Formula	Symmetry	Theory	Phonon-limited resistivity at 300 K [μΩ cm]
monoclinic Ga$_4$Ti	C2/m, monoclinic	ML-DFT (r2SCAN)	28
tetragonal Ir$_2$Sc	P4/n, tetragonal	ML-PBEsol + spin-orbit coupling	106
hexagonal Ag$_2$Pt$_3$Cu	P6/mmm, hexagonal	ML-DFT (r2SCAN)	7
monoclinic Ag$_2$Cs$_3$	C2/c, monoclinic	ML-DFT (r2SCAN)	80